# Machine-learning estimates for real and hypothetical materials (not first-principles results)

| Compound | Symmetry | Method | Predicted band gap [eV] |
|---|---|---|---|
| Mn3S2F2 | P2_1/c | ML-HSE | 3.06 |
| CuRbI6 | P-1 | ML-HSE | 1.31 |
| Au8Pd9Cu3Ba4 | C2 | ML-HSE | 0.00 |
| Na9SiAs2S9 | P2_1/c | ML-HSE | 2.36 |
| Sn2HgAg4Te7 | Cc | ML-GW (G₀W₀@r2SCAN) | 0.51 |
| bismuth titanate | P4/nmm | ML-GW (G₀W₀@r2SCAN) | 3.14 |
| Ta2Y2SrO3N4 | Cmc2_1 | ML-HSE | 2.41 |
| VFrOF3 | Pnma | ML-HSE | 4.34 |